# Predictions of a model fitted to DFT for possibly hypothetical materials (not simulated directly)

Task: estimate the ML-r²SCAN+rVV10 result for monolayer HfS2 on Td-WTe2.
Answer: work of separation without relaxation 0.3 J/m²

Q: What does ML-r²SCAN+U give for the (10-2) facet of monoclinic nickel phosphate (Ni3(PO4)2) (P2_1/c, monoclinic) (from the bulk band edges)?
A: The valence band maximum below the vacuum level is 7.9 eV.

Task: estimate the ML-r²SCAN+rVV10 with HSE06 band edges result for InS(100) with a SrMg2Sb2(10-11) overlayer.
Answer: VBM of the film relative to the substrate 2.0 eV

Q: What does ML-DFT-r2SCAN give for tetragonal Hf2NbAlN (P4/mmm, tetragonal)?
A: The Drude plasma frequency is 4.2 eV.

Task: estimate the ML-DFT-r2SCAN result for non-crystalline La2O3-B2O3 (42 mol% B2O3, balance La2O3) (remark: a learned potential made the glass).
Answer: DC dielectric constant 17

Task: estimate the ML-r²SCAN+rVV10 with HSE06 band edges result for SrZnO2(001) with a SrCO3(001) overlayer, lattice match 3.
Answer: VBM of the film relative to the substrate -1.1 eV

Task: estimate the ML-DFT-r2SCAN result for trigonal CsLuTa6I18 (P-31c, trigonal).
Answer: hole effective mass 6 m0

Q: What does ML-DFT-HSE06 give for rhombohedral MgAl2Te4 (R-3m, rhombohedral)?
A: The high-frequency dielectric constant ε_∞ is 6.8.

Task: estimate the ML-r²SCAN+rVV10 result for ZrMo2O8(20-1) covered by Ba2PdF6(100) (remark: this method failed a lab check).
Answer: work of separation W_sep 1.0 J/m²

Q: What does ML-DFT-HSE06 give for CsK2SrCl5 (Immm)?
A: The estimated bandgap energy is 6.1 eV.

Task: estimate the ML model of a dielectric-dependent hybrid with spin–orbit coupling result for PbHfO3/Ba0.5Sr0.5Hf0.25Ti0.75O3 on PrScO3(001) (remark: this method failed a lab check).
Answer: CBM of the second layer relative to the first layer -0.6 eV

Q: What does ML-r²SCAN+rVV10 give for GaAs(110) covered by FeCo(110) (remark: this method failed a lab check)?
A: The work of separation W_sep is 2.4 J/m².